Approximate values from a learned model (not calculations):

MoCs2O2S2 (C2/c); ML-r²SCAN+SOC; spin-splitting energy ΔE (VB) 0.00 meV
AgYBaO3 (P2_1/m); ML-DFT-r2SCAN; elastic tensor component C66 25.9 GPa
InTaIr2 (P4/mmm); ML-DFT-r2SCAN; imaginary part of the interband dielectric function at 0.5 eV 24.7
NiSr2Ge3 (Pmm2); ML-DFT-r2SCAN; elastic tensor component C13 34 GPa
Al7Ag16GdB8O32 (I-4); ML-DFT-r2SCAN; magnetization 0.144 T
Sn4Pd3BaNi2 (P-4m2); ML-DFT-r2SCAN; hydrostatic bulk modulus 85 GPa
Bi2Cr2RaBa (F-43m); ML-r²SCAN+rVV10; imaginary part of the interband dielectric function at 0.75 eV 10.6
RbC6O3NH2Cl2 (P-1); ML-r²SCAN+rVV10 shifted to the HSE06 gap; linear absorption coefficient (direct transitions, 589 nm) 0.1 per μm